Neural-network predictions for possibly hypothetical materials

tetragonal PtS (101)/trigonal BiPO4 (10-10) heterostructure
functional: ML-r²SCAN+rVV10 with HSE06 band edges
valence-band offset (PtS minus BiPO4): 2.68 eV

amorphous Si63Sr24Ta13 oxide
functional: ML-r²SCAN+rVV10
remark: a learned potential made the glass
formation energy: -3.08 eV per atom

monoclinic C4H11NO3S [P21/c]
functional: ML-r²SCAN+rVV10
predicted electronic band gap: 6.22 eV

Al0.6Si0.23Lu0.17O1.256N0.239 glass
functional: ML-r²SCAN+rVV10
remark: a learned potential made the glass
Young's modulus: 137 GPa

37.4Sc2O3·30.2CaO·25.9ZrO2·6.5B2O3 glass
functional: ML-r²SCAN+rVV10
remark: a learned potential made the glass
Young's modulus: 114 GPa

RuOsP8 [Cm]
functional: ML-DFT (r2SCAN)
shear modulus: 126 GPa

monoclinic hafnium molybdate [C2/m]
functional: ML-r²SCAN+rVV10
hole effective mass m_h*: 3.8 m₀

monoclinic Ho3SbO3 [C2/m]
functional: ML-DFT (r2SCAN)
static k value: 25.2

tetragonal MoBa2O5 [I4mm], neutral O vacancy, O-rich limit
functional: ML-DFT (r2SCAN)
formation enthalpy: 4.16 eV

tetragonal CoPr2BaS5 [I4/mcm]
functional: ML-r²SCAN+rVV10
r2SCAN-BTE orientationally averaged lattice thermal conductivity at 300 K in the isotopically pure limit: 1.62 W/(m K)

rhombohedral TiBa3N4(0001) slab [R-3m]
functional: ML-DFT (r2SCAN)
surface formation energy: 0.40 J m-2

Cd (0001) contact to 1L BiOCl
functional: ML-r²SCAN+rVV10 with HSE06 band edges
remark: this method failed a lab check
n-type SBH: -0.36 eV

rhombohedral holmium sesquiselenide [R-3c]
functional: ML-DFT (r2SCAN)
formation energy per atom: -2.17 eV per atom

CaBe2N2 [I4/mcm], Au on Be's site, in the growth that favours it most
functional: ML-r²SCAN with HSE06 band edges
remark: further charges may be stable
defect formation energy with E_F halfway between the VBM and CBM: 4.12 eV

monoclinic Sr4Ge3N2 [P21/m]
functional: ML-DFT (r2SCAN)
intrinsic resistivity at 300 K: 57 μΩ cm

tetragonal Ga3Pt4MgBa2 [P-42m]
functional: ML-DFT (r2SCAN)
plasma frequency: 4.22 eV

β-Al1.5In0.25Ga0.25O3/β-Al0.75In0.5Ga0.75O3 heterostructure, pseudomorphic on β-AlGaO3(010)
functional: an ML model of a dielectric-dependent hybrid with spin–orbit coupling
remark: this method failed a lab check
valence-band offset (β-Al1.5In0.25Ga0.25O3 minus β-Al0.75In0.5Ga0.75O3): -0.30 eV

rhombohedral IrCo3Pu8Se4 [R-3m], neutral Ir vacancy, Ir-rich limit
functional: ML-r²SCAN+rVV10
formation enthalpy: 2.24 eV

monoclinic GaTa4Mg3 [C2/m]
functional: ML-DFT (r2SCAN)
formation energy per atom: 0.01 eV per atom

hexagonal Se3RhZn3Ge2 [P-62m]
functional: ML-DFT (r2SCAN)
shear modulus: 28.1 GPa

AlB2-type YSi2 (10-10)/cubic ZnSe (100) stack
functional: ML-r²SCAN+rVV10
remark: this method failed a lab check
ideal work of separation (W_sep): 0.94 J m-2

hexagonal Mo2In2N3 [P-6m2], neutral N vacancy, N-rich limit
functional: ML-r²SCAN+rVV10
formation enthalpy: 1.71 eV

tetragonal Ga12Sc5Ce2P9 [P-4m2]
functional: ML-DFT (r2SCAN)
predicted electronic band gap: 0.00 eV

Cu (001)/Li3PO4 (010) interface
functional: ML-r²SCAN+rVV10 with HSE06 band edges
n-type SBH: 4.13 eV